According to ML-r2SCAN+U, Ti2VO6 (Pmn21) (at 300 K) has an ω at 50% κph accumulation of 85.4 cm-1.

According to ML-r2SCAN+rVV10, C₁₂H₁₂F₄O₈Pd (P-1, #2) has an n-type DOS effective mass of 10.3 m_0.